{"formula": "amorphous Si28N43H29 at 2.465 g/cm³", "xc": "ML-r²SCAN with HSE06's shift", "remark": "a learned potential made the glass; this method failed a lab check", "refractive index at 633 nm": 1.909}
{"formula": "BaCuZn₂", "sg": "R-3m", "xc": "ML-r2SCAN", "colour CIELAB (L*)": 83.2}